Estimates from a network trained on simulations (not first-principles results):

| crystal | space group | case | functional | close anti-site pair energy [eV] |
|---|---|---|---|---|
| Al2Mn2LaB | P4/mmm | pair of Al_B and B_Al antisite defects, charge: 0 | ML-r2SCAN | 1.99 |